Machine-learning estimates, not calculations

crystal & symmetry & case & functional & remark & result \\
\hline
diamond cubic Si & Fd-3m, #227 & Ag_{Si}-Ga_{Si} pair & ML-estimated hybrid DFT (HSE06) & shallow levels aren't counted & (0/-) defect level above the top of the valence band 0.66 eV \\
rock-salt MgO & - & Cl_{O}-La_{Mg} pair & ML-estimated hybrid DFT (HSE06) & shallow levels aren't counted & (+/0) defect level above the top of the valence band 6.42 eV \\